# A fitted model's guesses (not simulated directly)

We ran ML-r2SCAN on a-Al9Te84Se7 (remark: a learned potential made the glass) and found that its static relative permittivity εr is 31.3.
We ran ML-r2SCAN on a-(SnO2)0.529(ZnO)0.322(In2O3)0.149 (remark: a learned potential made the glass) and found that its static relative permittivity εr is 15.1.
When amorphous In54Zn25Ga21 oxide is calculated with ML-r2SCAN (remark: a learned potential made the glass), the static relative permittivity εr is 14.6.
When amorphous Si54Al30Mo16 oxide is calculated with ML-r2SCAN (remark: a learned potential made the glass), the static relative permittivity εr is 5.52.
We ran ML-r2SCAN on amorphous 96.4HfO2·3.6B2O3 (remark: a learned potential made the glass) and found that its static relative permittivity εr is 18.3.
When a-Y30C19N27H24 (2.658 g/cm3) is calculated with ML-r2SCAN (remark: a learned potential made the glass), the static relative permittivity εr is 16.1.
When amorphous 53.3HfO2·21.2Ta2O5·25.5ZnO is calculated with ML-r2SCAN (remark: a learned potential made the glass), the static relative permittivity εr is 18.6.
When amorphous Si30Cu70 is calculated with ML-r2SCAN (remark: a learned potential made the glass), the static relative permittivity εr is 15.9.
When amorphous 82.3SiO2·13.5SrO·4.2Al2O3 is calculated with ML-r2SCAN (remark: a learned potential made the glass), the static relative permittivity εr is 5.36.
When amorphous 60.3BaO·33.9TeO2·5.8Bi2O3 is calculated with ML-r2SCAN (remark: a learned potential made the glass), the static relative permittivity εr is 14.0.
When amorphous Sb41W39La20 oxynitride with 21% N is calculated with ML-r2SCAN (remark: a learned potential made the glass), the static relative permittivity εr is 18.2.
We ran ML-r2SCAN on a-(ZnO)0.773(In2O3)0.153(Ga2O3)0.074 (remark: a learned potential made the glass) and found that its static relative permittivity εr is 13.5.
We ran ML-r2SCAN on amorphous 22Ga2O3·41.5HfO2·36.6SiO2 (remark: a learned potential made the glass) and found that its static relative permittivity εr is 10.4.
We ran ML-r2SCAN on amorphous As33Te27Ga40 (remark: a learned potential made the glass) and found that its static relative permittivity εr is 17.1.
We ran ML-r2SCAN on amorphous 48.7Ta2O5·22.2Y2O3·29.1SiO2 (remark: a learned potential made the glass) and found that its static relative permittivity εr is 15.2.
We ran ML-r2SCAN on amorphous 52.6ZnO·26.3GeO2·15.8WO3·5.3Al2O3 (remark: a learned potential made the glass) and found that its static relative permittivity εr is 10.9.